Values estimated by a neural network.

With ML-r2SCAN, we obtain for monoclinic Mn5Ga2Si in C2/m a shear modulus of 66 GPa.